Surrogate-model predictions

estimated HSE06 gives C on Si's site next to O on Si's site in zinc-blende SiGe (space group F-43m) (an ordered alloy) (remark: shallow levels aren't counted) a trap level Et − Ev (+2/+1) of 0.11 eV.

ML-estimated HSE06 predicts that C on Ge's site next to interstitial N in diamond-cubic Ge (space group Fd-3m) (remark: shallow levels aren't counted) has a trap level Et − Ev (+1/0) of 0.23 eV.

ML-HSE06 predicts that a defect pair of a W substitutional on Hf and a Nb substitutional on Hf in hafnium(IV) silicate (space group #141) (remark: shallow levels aren't counted) has a trap level Et − Ev (−4/−5) of 7.21 eV.

estimated HSE06 gives a defect pair of a P substitutional on O and a Ga substitutional on O in bixbyite scandium(III) oxide (remark: shallow levels aren't counted) a trap level Et − Ev (+4/+2) of 2.36 eV.

estimated HSE06 gives a defect pair of a Sn substitutional on Zr and an Al substitutional on Zr in m-zirconium oxide (remark: shallow levels aren't counted) a trap level Et − Ev (−1/−3) of 4.21 eV.

estimated HSE06 predicts that a defect pair of a vacancy on the In sublattice and a Cl substitutional on P in zinc-blende indium monophosphide (space group #216) (remark: shallow levels aren't counted) has a trap level Et − Ev (+1/0) of 0.23 eV.

ML-predicted HSE06 predicts that Sn on Ga's site next to interstitial vanadium (V, which isn't a vacancy) in zinc-blende GaAs (space group F-43m) (remark: shallow levels aren't counted) has a trap level Et − Ev (+2/+1) of 0.83 eV.

ML-predicted HSE06 gives a defect pair of a Ga substitutional on Al and a Fe substitutional on Al in α-aluminium oxide (space group #167) (remark: shallow levels aren't counted) a trap level Et − Ev (−3/−4) of 8.09 eV.

ML-estimated HSE06 gives a defect pair of a Ti substitutional on Ga and a Ba substitutional on Ga in beta-gallia (remark: shallow levels aren't counted) a trap level Et − Ev (+1/0) of 0.93 eV.

surrogate HSE06 gives Ge on Sn's site next to Mg on Sn's site in rutile SnO2 (space group P42/mnm) (remark: shallow levels aren't counted) a trap level Et − Ev (0/−1) of 1 eV.

estimated HSE06 gives a defect pair of O at an interstitial site and substitutional S in cubic diamond (carbon) (remark: shallow levels aren't counted) a trap level Et − Ev (+2/0) of 1.06 eV.

estimated HSE06 gives a defect pair of an In substitutional on Hf and a B substitutional on Zr in ordered Hf0.5Zr0.5O2 (space group #7) (an ordered alloy) (remark: shallow levels aren't counted) a trap level Et − Ev (+1/0) of 0.77 eV.